{"compound": "Re(0001) in contact with wolframite-structured InTaO4(010)", "method": "ML-r²SCAN+rVV10 with HSE06 band edges", "E_c − E_F at the interface [eV]": 1.6}
{"compound": "KLi2Cu3As2", "space_group": "Pna21", "method": "ML-HSE06 with spin-orbit coupling where it matters, averaged at 300 K, over all directions", "⟨m_h*⟩ (HSE06) [mₑ]": 0.4}
{"compound": "Ga3La on an amorphous HfSiO4 substrate, with 4.5 O/nm² at the interface", "method": "ML-DFT (r2SCAN)", "remark": "a learned potential made the glass", "unrelaxed interfacial separation energy per unit area [J m⁻²]": 1.9}
{"compound": "ScSe on 3C-SiC(110)", "method": "ML-r²SCAN with HSE06 band edges", "remark": "this method failed a lab check", "E_c − E_F at the interface [eV]": 0.8}
{"compound": "LaPd2Zn2 intermetallic", "space_group": "#12", "method": "ML-DFT (r2SCAN)", "plasma frequency [eV]": 4.5}
{"compound": "TaVW intermetallic", "space_group": "#129", "system": "(001) facet", "method": "an ML model of the study of adsorption in HSE06 (starting from r²SCAN's structures)", "fluorine adsorption energy calculated with the HSE06 hybrid functional [eV]": -2.2}
{"compound": "Be2Pd2W5N8 (beryllium palladium tungsten nitride)", "space_group": "#148", "method": "ML-DFT (r2SCAN)", "ρ(300 K) [μΩ-cm]": 50}
{"compound": "FrCsGd4F14", "space_group": "P4/nmm", "method": "ML-r²SCAN+rVV10", "formation enthalpy [eV atom⁻¹]": -3.9}
{"compound": "Ti", "space_group": "P4132", "system": "dilute Sc solute", "method": "ML-DFT (r2SCAN)", "heat of solution with respect to the pure elemental solute [eV]": 0.5}
{"compound": "YGaN (yttrium gallium nitride)", "space_group": "#166", "system": "neutral V_N defect, under nitrogen-rich conditions", "method": "ML-DFT (r2SCAN)", "formation energy [eV]": 3.2}
{"compound": "ZnGeAs2(101)/Y2SiO5(11-1) stack", "method": "ML-r²SCAN+rVV10 with HSE06 band edges", "VBO (ZnGeAs2 relative to Y2SiO5) [eV]": 3.4}
{"compound": "GaAs0.875P0.125/ZnS0.5Se0.4375Te0.0625 interface on GaAs(001)", "method": "ML-HSE06 + SOC", "remark": "this method failed a lab check", "CBO (ZnS0.5Se0.4375Te0.0625 relative to GaAs0.875P0.125) [eV]": 0.1}
{"compound": "YP3O9(102) slab", "space_group": "#11", "method": "ML-r²SCAN+rVV10", "surface energy σ [J m⁻²]": 0.8}
{"compound": "ZrNb(AsO4)3", "space_group": "#119", "method": "ML-DFT (r2SCAN)", "estimated band gap [eV]": 3.5}
{"compound": "Rh2Sn–GaN(0001) interface", "method": "ML-r²SCAN with HSE06 band edges", "remark": "this method failed a lab check", "E_c − E_F at the interface [eV]": 1.0}
{"compound": "Au2Pb–InGaP2(001) interface", "method": "ML-r²SCAN with HSE06 band edges", "remark": "this method failed a lab check", "E_c − E_F at the interface [eV]": 1.0}